Estimates, from a fitted model

For each compound: ML-estimated energy gap [electron-volts]; ML-estimated volume per atom [Å^3]; ML-estimated thermal conductivity [W/(m K)]; ML-estimated highest phonon frequency [cm-1]; ML-estimated enthalpy of formation from the elements [eV/atom]
SnIP (No. 160) is 1.54 30 1.14 360 -0.26
CsNaCe2Se4 is 2.32 32 1.07 200 -2.0
CdS₀.₂Te₀.₈ is 1.46 32 1.86 270 -0.55
NaC₄O₆Br₃H₆ is 3.91 13.7 1.21 3300 -0.77
Sr2SiIn2O7 is 4.17 13.5 2.24 920 -2.7
Si₂.₉₅Ge₀.₀₅N₄ (No. 173) is 5.32 10.5 49.0 1100 -1.2
RbInGeSe₄ is 2.30 31 0.81 300 -0.78
Cs6Zn0.8Mn0.2Te4 is 2.38 47 0.57 170 -1.1